Compound, Space group, Functional, V/N [Å³/atom]
AlFeGeSbO6F2, Pnma, ML-r2SCAN+U, 11.8